Predictions of a model fitted to DFT for materials that may not exist:

We ran ML-r²SCAN on AgTiF5 (C2/c, #15) and found that its electronic permittivity by r2SCAN is 2.9.
We ran ML-r2SCAN+rVV10 on tetragonal Cu2ZnGeS4(001) grown on trigonal ZrSe2(0001) (remark: this method failed a lab check) and found that its work of separation is 0.5 J/m².
When WNi6Pt5(1 2 3) (Immm, #71) is calculated with ML-r²SCAN, the work function is 5.2 eV.
When the Ti0.8Si0.2O1.71N0.19/4H-SiC insulator-semiconductor interface is calculated with ML-r2SCAN with hybrid band edges (remark: a learned potential made the glass; this method failed a lab check), the electron barrier is -0.2 eV.
We ran an ML model of a dielectric-dependent hybrid+SOC on Sr0.5Pb0.5SnO3/LaInO3 on PbZr0.75Sn0.25O3(001) (remark: this method failed a lab check) and found that its hole barrier from the first layer into the second is 0.3 eV.
When Cs3LiTe4O8F4 (Cmmm, #65) is calculated with ML-HSE, the estimated band gap is 4.5 eV.
When cubic Fe(110) deposited on cubic In2O3(100) is calculated with ML-r2SCAN+rVV10 with HSE06 band edges (remark: this method failed a lab check), the electron barrier is -0.3 eV.
We ran ML-r2SCAN+rVV10 on TlBaSn2O6(1 0 0) (Fm-3m, #225) and found that its surface energy is 1.2 J/m².
We ran ML-r²SCAN on amorphous Hf57Al34Ti9 oxide (remark: a learned potential made the glass) and found that its static dielectric constant is 16.
When Zn3Cr4(PO4)6 (P-1, #2) is calculated with ML-r2SCAN+U, the bulk modulus is 144 GPa.
We ran ML-r2SCAN+rVV10 on melt-quenched amorphous As39Ge29Sb9Te23 (remark: a learned potential made the glass) and found that its Young's modulus is 33 GPa.
When a neutral Pt-site vacancy in Er2PtGe3 (P63/mmc, #194) (Pt-rich conditions) is calculated with ML-r²SCAN, the formation energy is 2.7 eV.